## (011̄5) TeSnS₂ surface (R3̄m, no. 166)
ML-r2SCAN+rVV10 results
surface energy: 0.19 J/m^2